Properties predicted by machine learning for possibly hypothetical materials (not calculations)

| Formula | Symmetry | Theory | Imaginary permittivity ε″ at 633 nm |
|---|---|---|---|
| rhombohedral Bi3La6SbTe2 | R-3m | ML-r2SCAN+rVV10 | 7.6 |
| Hf4RuAg2 | R-3m | ML-r2SCAN meta-GGA | 19.4 |
| orthorhombic Al2CaPd4Sn | Pma2 | ML-r2SCAN meta-GGA | 13.3 |
| Ca3Hf4Co9Ge6B2 | P63/mmc | ML-r2SCAN meta-GGA | 18.9 |
| tetragonal AuSrTa | P4/nmm | ML-r2SCAN meta-GGA | 14.2 |
| tetragonal Ga4PtSr2Zn3 | P-4m2 | ML-r2SCAN meta-GGA | 15.1 |
| monoclinic Ba2Ir2Zn3 | C2/m | ML-r2SCAN meta-GGA | 14.6 |
| monoclinic Ca3Ga3In | C2/m | ML-r2SCAN meta-GGA | 20.4 |
| tetragonal Al5Sc4Sr | P4/mmm | ML-r2SCAN meta-GGA | 25.9 |
| Sc4PdSe2S | P2/m | ML-r2SCAN+rVV10 | 7.9 |
| hexagonal Ga3Ge2ScY3 | P-62m | ML-r2SCAN meta-GGA | 23.0 |
| rhombohedral Nd3Th8 | R-3m | ML-r2SCAN meta-GGA | 27.6 |